Output of a DFT surrogate for real and hypothetical materials.

We ran ML-DFT (r2SCAN) on Ba2Y4Sn2Te9Se3 (Pnma) and found that its bulk elastic modulus is 36.3 GPa. We ran ML-DFT (r2SCAN) on B3ErO6 (Ibam, no. 72) and found that its bulk elastic modulus is 164 GPa. When Yb7Ta5NbRh7S28 (I-4) is calculated with ML-DFT (r2SCAN), the bulk elastic modulus is 76 GPa. We ran ML-DFT (r2SCAN) on Cu4PdSi2Sr (R3, no. 146) and found that its bulk elastic modulus is 103 GPa. When Ra2Li4SbAsP4 (I4/mmm) is calculated with ML-DFT (r2SCAN), the bulk elastic modulus is 41.8 GPa. When Hf4Sc4Zr (C2/m, no. 12) is calculated with ML-DFT (r2SCAN), the bulk elastic modulus is 79 GPa. When Al5Pt6Zn (P-62m, no. 189) is calculated with ML-DFT (PBEsol), the bulk elastic modulus is 186 GPa. We ran ML-DFT (PBEsol) on MnB (I41/amd) and found that its bulk elastic modulus is 293 GPa. We ran ML-DFT (r2SCAN) on MnS4 (P2/m, no. 10) and found that its bulk elastic modulus is 27.0 GPa. We ran ML-DFT (r2SCAN) on Cu3GaZn4 (Pmma, no. 51) and found that its bulk elastic modulus is 120 GPa. When RbHgScTe3 (P21) is calculated with ML-DFT (r2SCAN), the bulk elastic modulus is 20.8 GPa. We ran ML-r²SCAN+U on Cr7Fe8SO24 (Pna21) and found that its bulk elastic modulus is 203 GPa. When SrCu2P4 (I4/mmm) is calculated with ML-DFT (r2SCAN), the bulk elastic modulus is 83 GPa. We ran ML-r²SCAN+rVV10 on Y4CTe3 (Cmmm) and found that its bulk elastic modulus is 73 GPa. We ran ML-DFT (r2SCAN) on NiRh2Sc3Sn3 (P21/m, no. 11) and found that its bulk elastic modulus is 119 GPa. When Ag3Br8EuLi3 (R3m, no. 160) is calculated with ML-r²SCAN+rVV10, the bulk elastic modulus is 28.5 GPa.